Surrogate-model predictions for known or invented materials

[an ML model of a learned potential] Si–Y–Sc–O glass (28.8 at.% Si, 2.7 at.% Y, 2.7 at.% Sc and 65.8 at.% O): density = 2.48 g/cm³
[ML-r2SCAN] silver zinc gallium oxide (AgZn2GaO4) (Pmn21, orthorhombic): formation energy = -1.47 eV per atom